# Learned estimates of DFT results for real and hypothetical materials

Within ML-r²SCAN and HSE06, Ag2VO3F (space group P21/c) is found to have a static k value of 14.0. AlGa$_2$B$_3$N$_6$ (space group Pna2$_1$) was studied in ML-r2SCAN meta-GGA, where its static k value equals 8.7. YP$_5$S$_{14}$ (space group P2$_1$/c) was studied in ML-r²SCAN and r²SCAN+rVV10, where its static k value equals 7.0. Ge2WO7 (space group C2221) was studied in ML-r²SCAN, with HSE06's ε∞, where its static k value equals 14.5. Within ML-r2SCAN meta-GGA, Ca2FeSbO6 (space group Pc) is found to have a static k value of 18.9. TiPt(CN)4 (space group Amm2) was studied in ML-r2SCAN meta-GGA, where its static k value equals 7.1. Within ML-r²SCAN, with HSE06's ε∞, MgAl2TiO6 (space group P1) is found to have a static k value of 15.0. MgGa2O4 (space group Fd-3m) was studied in ML-r2SCAN meta-GGA, where its static k value equals 9.7. BaZn2(AsO4)2 (space group R-3) was studied in ML-HSE06 hybrid DFT, where its static k value equals 12.1. Sr2InAlO5 (space group Ima2) was studied in ML-r2SCAN meta-GGA, where its static k value equals 13.3. Within ML-r²SCAN+U and HSE06, YFeInO4 (space group Cm) is found to have a static k value of 13.7. Within ML-r²SCAN and HSE06, barium hexafluoroplumbate (BaPbF$_6$) (space group R$\bar{3}$) is found to have a static k value of 9.9. Within ML-r²SCANh, MgCdSi2P4 (space group I-4) is found to have a static k value of 10.5. Within ML-r2SCAN meta-GGA, LuSc$_3$Pb$_4$F$_{28}$ (space group P2$_1$) is found to have a static k value of 8.1. Within ML-r²SCAN and r²SCAN+rVV10, Zn$_3$Cd$_{12}$HgS$_{16}$ (space group Fmm2) is found to have a static k value of 9.6. Within ML-r²SCAN+U and HSE06, Rb$_2$LiMnO$_4$ (space group P2$_1$/m) is found to have a static k value of 8.2. Within ML-r²SCAN+U and HSE06, Mg31SrO32 (space group P2/m) is found to have a static k value of 11.1. Ti$_2$GaFePb$_2$O$_9$ (space group P6$_3$mc) was studied in ML-r²SCAN+U and HSE06, where its static k value equals 68. Cs2KBiF6 (space group Immm) was studied in ML-r²SCAN+U and HSE06, where its static k value equals 9.5. Within ML-r²SCAN and r²SCAN+rVV10, Ba2YAlSe5 (space group I4/mmm) is found to have a static k value of 14.3. Within ML-HSE06 hybrid DFT, MgGe$_2$Si$_2$O$_7$ (space group P$\bar{1}$) is found to have a static k value of 6.9. Within ML-r²SCAN+U and HSE06, MnNi2F6 (space group P42/mnm) is found to have a static k value of 5.72. Ba$_3$SrTa$_2$O$_9$ (space group P$\bar{3}$m1) was studied in ML-r2SCAN meta-GGA, where its static k value equals 51.1. Within ML-HSE06 hybrid DFT, KZn4ScO6 (space group R-3m) is found to have a static k value of 11.0.